ML estimates for possibly hypothetical materials

CuSi2 (Cmce) / ML-r2SCAN, quasi-harmonic to first order / r2SCAN-calculated average linear thermal expansivity at T = 300 K: 13 ppm/K
Mn5S3O16 (P-1) / ML-r2SCAN, quasi-harmonic to first order / r2SCAN-calculated average linear thermal expansivity at T = 300 K: 10 ppm/K
MgIn19 (P4/mmm) / ML-r²SCAN / average linear thermal expansivity at T = 300 K: 24 ppm/K
LuGa4Bi3O12 (Pna21) / ML-r²SCAN / average linear thermal expansivity at T = 300 K: 8 ppm/K
BaPtGe2Si (P4/mmm) / ML-r2SCAN, quasi-harmonic to first order / r2SCAN-calculated average linear thermal expansivity at T = 300 K: 14 ppm/K
Zn3As2S6 (I-43m) / ML-r2SCAN+rVV10 / average linear thermal expansivity at T = 300 K: 8 ppm/K
TiZnAl5As7 (Fd-3m) / ML-r2SCAN+rVV10, quasi-harmonic to first order / r2SCAN-calculated average linear thermal expansivity at T = 300 K: 6 ppm/K
Zn2Al2O5 (R3m) / ML-r2SCAN, quasi-harmonic to first order / r2SCAN-calculated average linear thermal expansivity at T = 300 K: 5 ppm/K
Ba4Pb2Mg11F34 (P-1) / ML-r2SCAN, quasi-harmonic to first order / r2SCAN-calculated average linear thermal expansivity at T = 300 K: 17 ppm/K
La8Ru2C (C2/m) / ML-r2SCAN, quasi-harmonic to first order / r2SCAN-calculated average linear thermal expansivity at T = 300 K: 10 ppm/K
ZrCo2SiGeAs2 (Imm2) / ML-r²SCAN / average linear thermal expansivity at T = 300 K: 9 ppm/K
MgRuPdSn (F-43m) / ML-r²SCAN / average linear thermal expansivity at T = 300 K: 13 ppm/K
paraelectric hexagonal YGaO3 / ML-r2SCAN, quasi-harmonic to first order / r2SCAN-calculated average linear thermal expansivity at T = 300 K: 7 ppm/K
MnRh6Zn (P4/mmm) / ML-r²SCAN / average linear thermal expansivity at T = 300 K: 10 ppm/K
UTaIn3C8 (R-3m) / ML-r2SCAN, quasi-harmonic to first order / r2SCAN-calculated average linear thermal expansivity at T = 300 K: 8 ppm/K
K7Sr8In9 (P-3m1) / ML-r2SCAN, quasi-harmonic to first order / r2SCAN-calculated average linear thermal expansivity at T = 300 K: 25 ppm/K
CsF (cesium fluoride) (Fm-3m) / ML-r2SCAN, quasi-harmonic to first order / r2SCAN-calculated average linear thermal expansivity at T = 300 K: 29 ppm/K
Ba3PbO4 (Pmn21) / ML-r²SCAN / average linear thermal expansivity at T = 300 K: 13 ppm/K
CsRbLiPO4 (Pnma) / ML-r2SCAN, quasi-harmonic to first order / r2SCAN-calculated average linear thermal expansivity at T = 300 K: 23 ppm/K
BeB2O4 (R-3) / ML-r2SCAN, quasi-harmonic to first order / r2SCAN-calculated average linear thermal expansivity at T = 300 K: 3 ppm/K
Cs6Gd2AlC29 (I4/m) / ML-r2SCAN, quasi-harmonic to first order / r2SCAN-calculated average linear thermal expansivity at T = 300 K: 13 ppm/K
Ta4Mo3 (I4/mmm) / ML-r2SCAN+rVV10, quasi-harmonic to first order / r2SCAN-calculated average linear thermal expansivity at T = 300 K: 6 ppm/K
Zn3Ga2Si3Ge3Pt3 (R-3m) / ML-r²SCAN / average linear thermal expansivity at T = 300 K: 11 ppm/K
Y2Lu2Ti3Te6O5 (P21) / ML-r2SCAN+U / average linear thermal expansivity at T = 300 K: 11 ppm/K
Hf5N6 (C2/m) / ML-r2SCAN, quasi-harmonic to first order / r2SCAN-calculated average linear thermal expansivity at T = 300 K: 7 ppm/K
LaYRu4 (R3m) / ML-r²SCAN / average linear thermal expansivity at T = 300 K: 9 ppm/K
Hf2N2S (P6222) / ML-r2SCAN, quasi-harmonic to first order / r2SCAN-calculated average linear thermal expansivity at T = 300 K: 6 ppm/K
ZrNiSn3P2Ru (Pnma) / ML-r2SCAN, quasi-harmonic to first order / r2SCAN-calculated average linear thermal expansivity at T = 300 K: 11 ppm/K
Rb5CuSb2 (R-3m) / ML-r²SCAN / average linear thermal expansivity at T = 300 K: 31 ppm/K
Li4Mg2GaAl (Pm-3n) / ML-r2SCAN, quasi-harmonic to first order / r2SCAN-calculated average linear thermal expansivity at T = 300 K: 28 ppm/K
Ra2Mg(BO3)2 (C2/c) / ML-r2SCAN, quasi-harmonic to first order / r2SCAN-calculated average linear thermal expansivity at T = 300 K: 14 ppm/K
YN (yttrium nitride) (Fm-3m) / ML-r2SCAN, quasi-harmonic to first order / r2SCAN-calculated average linear thermal expansivity at T = 300 K: 9 ppm/K